Surrogate-model predictions for possibly hypothetical materials (not simulated directly)

1. δ-NbN(100)/ScPO4(100) stack: ML-r2SCAN+rVV10 with HSE06 band edges (remark: this method failed a lab check) electron Schottky barrier 1.5 eV
2. C2/m Ni3Sn4(100) on I41/a BaMoO4(001): ML-r2SCAN+rVV10 with HSE06 band edges (remark: this method failed a lab check) electron Schottky barrier 1.0 eV
3. NiGe(001)/tetragonal BaTiO3(100) stack: ML-r2SCAN+rVV10 with HSE06 band edges (remark: this method failed a lab check) electron Schottky barrier 0.1 eV
4. YbIn(111)/perovskite GdCrO3(100) stack: ML-r2SCAN+rVV10 with HSE06 band edges (remark: this method failed a lab check; 4f levels left out) electron Schottky barrier 1.7 eV
5. Fd-3m ZrMo2(111) on C2/m Sc2Si2O7(110): ML-r2SCAN+rVV10 with HSE06 band edges (remark: this method failed a lab check) electron Schottky barrier 1.3 eV
6. TiAl3(101)/SrSi6N8(110) stack: ML-r2SCAN+rVV10 with HSE06 band edges (remark: this method failed a lab check) electron Schottky barrier 1.9 eV
7. Nb(100)/AlP(110) stack: ML-r2SCAN+rVV10 with HSE06 band edges (remark: this method failed a lab check) electron Schottky barrier 0.7 eV
8. PtCoO2(01-12)/PbSe(111) stack: ML-r2SCAN+rVV10 with HSE06 band edges (remark: this method failed a lab check) electron Schottky barrier 0.2 eV